crystal & space group & system & theory & remark & result \\
\hline
β-Ga$_{0.5}$Al$_{1.5}$O$_{3}$/β-Ga$_{1.25}$Al$_{0.75}$O$_{3}$ heterojunction on β-Al$_{0.25}$In$_{0.25}$Ga$_{1.5}$O$_{3}$(001) & - & - & an ML model of a dielectric-dependent hybrid+SOC & this method failed a lab check & barrier height for electrons going from β-Al$_{1.5}$Ga$_{0.5}$O$_{3}$ to β-Al$_{0.75}$Ga$_{1.25}$O$_{3}$ -0.63 eV \\
cubic ZnS(110) grown on hexagonal MoTe$_{2}$(0001) & - & - & ML-r2SCAN+rVV10 & this method failed a lab check & work of separation (WoS) 0.27 J/m2 \\
1L-InSe in contact with TiTe$_{2}$ & - & - & ML-r2SCAN+rVV10 & - & work of adhesion W$_{adh}$ for rigid separation 0.25 J/m2 \\
CrMn$_{2}$GaC & P4/mmm & neutral V$_{C}$ defect, C-rich growth conditions & ML-r2SCAN & - & E$_{f}$ 0.54 eV \\
a-Bi$_{43}$Se$_{41}$Te$_{16}$ & - & - & ML-r2SCAN with HSE06's shift & a learned potential made the glass; this method failed a lab check & predicted optical band gap E$_{g}$ from the Tauc plot 1.12 eV \\
Na$_{2}$AuSb & Cmcm & H$_{i}$ defect, growth conditions giving the lowest defect formation energy & ML-r2SCAN+rVV10 with HSE06 band edges & further charges may be stable & defect formation energy with E$_{F}$ halfway between the VBM and CBM 1.37 eV \\
In0.6875Al0.3125As0.9375Sb0.0625/In0.6875Al0.3125As0.875Sb0.125 on GaSb(001) & - & - & ML-HSE06+SOC & this method failed a lab check & barrier height for holes going from In$_{0.6875}$Al$_{0.3125}$As$_{0.9375}$Sb$_{0.0625}$ to In$_{0.6875}$Al$_{0.3125}$As$_{0.875}$Sb$_{0.125}$ -0.04 eV \\
CoAl(110)/BaO-terminated cubic perovskite-structured BaTiO$_{3}$(001) & - & - & ML-r2SCAN+rVV10 & this method failed a lab check & interfacial cleavage energy 0.66 J/m2 \\
a-Sb$_{18}$Ge$_{9}$Si$_{73}$ & - & - & ML-r2SCAN+rVV10 & a learned potential made the glass & modulus of elasticity in tension 81 GPa \\
HfMn$_{3}$O$_{8}$(010) slab & Cm & - & ML-r2SCAN+rVV10 & - & surface energy 1.55 J/m2 \\
amorphous Si62Sc20La18 oxynitride with 27% N & - & - & ML-r2SCAN & a learned potential made the glass & predicted band gap including tail states 3.33 eV \\
a-La$_{2}$Sn$_{2}$O$_{7}$ in contact with 1L-WS$_{2}$ & - & - & ML-r2SCAN with hybrid band edges & a learned potential made the glass; this method failed a lab check & barrier height for electrons going from WS$_{2}$ to La$_{2}$Sn$_{2}$O$_{7}$ 1.02 eV \\